Surrogate-model predictions

Q: What does ML-r2SCAN+rVV10 give for the bcc V(100)/rhombohedral KLuS$_{2}$(10$\bar{1}$4) interface (remark: this method failed a lab check: work of separation)?
A: The work of separation is 1.05 J/m².

Q: What does ML-r2SCAN+rVV10 give for the D022 NbGa$_{3}$(101)/cubic CdTe(110) interface (remark: this method failed a lab check: work of separation)?
A: The work of separation is 1.24 J/m².

Q: What does ML-r2SCAN+rVV10 give for Fm-3m Au(100) on Pm-3n Cr3Si(100)?
A: The work of separation is 3.02 J/m².

Task: estimate the ML-r2SCAN+rVV10 result for the tetragonal Mo$_{3}$B$_{2}$(100)/cubic BaSnO$_{3}$(110) interface (remark: this method failed a lab check: work of separation).
Answer: work of separation 3.26 J/m²

Q: What does ML-r2SCAN+rVV10 give for the cubic ZrO$_{2}$(111)/ilmenite-type CaSnO$_{3}$(0001) interface?
A: The work of separation is 0.6 J/m².

Q: What does ML-r2SCAN+rVV10 give for the tetragonal Ba$_{3}$SiO$_{5}$(001)/pyrochlore La$_{2}$Sn$_{2}$O$_{7}$(100) interface?
A: The work of separation is 2.4 J/m².

Q: What does ML-r2SCAN+rVV10 give for the hexagonal LaSeF(10$\bar{1}$0)/tetragonal Ba$_{3}$TiS$_{5}$(001) interface?
A: The work of separation is 0.79 J/m².

Q: What does ML-r2SCAN+rVV10 give for the cubic SnTe(111)/orthorhombic MgB$_{4}$(100) interface?
A: The work of separation is 0.68 J/m².

Q: What does ML-r2SCAN+rVV10 give for the hexagonal TaSi$_{2}$(10$\bar{1}$1)/rhombohedral NaInSe$_{2}$(10$\bar{1}$1) interface (remark: this method failed a lab check: work of separation)?
A: The work of separation is 0.99 J/m².

Q: What does ML-r2SCAN+rVV10 give for the tetragonal Ni$_{3}$P(110)/cubic RuAl(100) interface?
A: The work of separation is 4.65 J/m².

Q: What does ML-r2SCAN+rVV10 give for the tetragonal HfSiS(001)/cubic LaSn$_{3}$(100) interface?
A: The work of separation is 1 J/m².

Q: What does ML-r2SCAN+rVV10 give for the tetragonal CoSn$_{2}$(100)/cubic Fe(110) interface?
A: The work of separation is 2.41 J/m².

Task: estimate the ML-r2SCAN+rVV10 result for the cubic BaMoO$_{3}$(110)/hexagonal Hf(10$\bar{1}$1) interface.
Answer: work of separation 3.19 J/m²

Task: estimate the ML-r2SCAN+rVV10 result for the hexagonal Hf(10$\bar{1}$1)/tetragonal BaTiO$_{3}$(100) interface (remark: this method failed a lab check: work of separation).
Answer: work of separation 3.02 J/m²

Task: estimate the ML-r2SCAN+rVV10 result for P-6m2 NbN(10-12) on P6/mmm VB2(10-12).
Answer: work of separation 6.8 J/m²

Q: What does ML-r2SCAN+rVV10 give for Sb(0001) on ZrC(001) (rock salt structure) (remark: this method has passed no lab check, and failed one on pairs that react)?
A: The work of separation is 0.77 J/m².